Estimated by a model fitted to DFT

We ran ML-predicted DFT-HSE06 on Al on Hf's site next to Si on O's site in HfZrO4 (space group Pc) (an ordered alloy) (remark: shallow levels aren't counted) and found that its (-/3-) level relative to the valence band maximum is 3.8 eV.